Rough figures, taken from calculations and perturbed at random.

Here the CBO (BN relative to BiOCl) for BN on BiOCl is given by approximate r²SCAN+rVV10 with HSE06 band edges as 3.72 eV.
In the case of a carbon–fluorine defect pair (CO–FO) in monoclinic hafnia, the lowest energy found relative to the nearest-neighbour configuration for defects 4.17 Å apart in charge state -1 from approximate r2SCAN is 0.15 eV.
Approximate HSE06 predicts the metastable (6-/7-) level relative to the valence band maximum for a gallium–tungsten defect pair (GaHf–WHf) in ordered Hf0.5Zr0.5O2 (Pc, alloy with ordered site occupancy) (remark: some electrons of Ga_Hf–W_Hf(-7) may be the host's own; Ga_Hf–W_Hf(-7) may not be converged; the host may rearrange around Ga_Hf–W_Hf(-7); a level of Ga_Hf–W_Hf may be missing) to be 5.6 eV.
If you need the binding energy for neutral pair from neutral constituents (positive = bound) for Si on Zn's site next to a vacancy of Zn in wurtzite ZnO (P63mc), approximate HSE06 gives about 5.43 eV.
We consider F on O's site next to Ta on Hf's site in HfZrO4 (Pc, an ordered alloy), for which the approximate HSE06 metastable (3-/4-) level's depth below the conduction band minimum is 0.67 eV.
Using approximate HSE06, we find that the binding energy for N_{O}[3+] + Va_{La}[0] ⇌ (N_{O}–Va_{La})[3+] (positive = bound) for a nitrogen–vacancy defect pair (NO–VLa) in rhombohedral LAO (R-3c) is about 4.3 eV.
In the approximate PBE0 description of a silicon–vacancy defect pair (SiAl–VN) in wurtzite aluminum nitride (P6_3mc), the binding energy for Si_{Al}[+] + Va_{N}[+] ⇌ (Si_{Al}–Va_{N})[2+] (positive = bound) is about -0.8 eV.
